Calculated results with some random noise added

Crystal  Symmetry  System  Method  Remark  Result
beta-Ga2O3  -  Ca_Ga–V_Ga pair  approximate hybrid DFT (HSE06)  Ca_Ga–v_Ga(-4) may not be converged; Ca_Ga–v_Ga can rearrange into a lower defect; v_Ga can rearrange into a lower defect  pairing energy for Ca_Ga′ + V_Ga′′′ ⇌ (Ca_Ga–V_Ga)′′′′ (energy cost of separating the pair) -1.01 eV
θ-Al2O3  C2/m  N_O–V_O pair  approximate hybrid DFT (HSE06)  -  pairing energy for N_O′ + V_O× ⇌ (N_O–V_O)′ (energy cost of separating the pair) 0.37 eV
3C-CSi  -  V_C–V_C pair  approximate hybrid DFT (HSE06)  -  pairing energy for V_C•• + V_C•• ⇌ (V_C–V_C)•••• (energy cost of separating the pair) -1.61 eV
monoclinic O2Zr  -  C_O–F_i pair  approximate hybrid DFT (HSE06)  C_O–F_i can rearrange into a lower defect; F_i can rearrange into a lower defect  pairing energy for C_O′′ + F_i′ ⇌ (C_O–F_i)′′′ (energy cost of separating the pair) -0.53 eV
m-HfO2  -  Sc_Hf–Cu_i pair  approximate hybrid DFT (HSE06)  -  pairing energy for Sc_Hf′ + Cu_i•• ⇌ (Sc_Hf–Cu_i)• (energy cost of separating the pair) 1.16 eV
zinc-blende GaAs  F-43m  S on As's site next to Sn on Ga's site  approximate hybrid DFT (HSE06)  -  pairing energy for EF at the CBM (energy cost of separating the pair) 0.21 eV
wurtzite AlN  -  C_N–Li_Al pair  approximate hybrid DFT (HSE06)  C_N–Li_Al can rearrange into a lower defect  pairing energy for C_N′ + Li_Al′ ⇌ (C_N–Li_Al)′′ (energy cost of separating the pair) 0.73 eV
α-quartz GeO2  P3121  Al_Ge–F_O pair  approximate hybrid DFT (HSE06)  -  pairing energy for Al_Ge× + F_O• ⇌ (Al_Ge–F_O)• (energy cost of separating the pair) 0.49 eV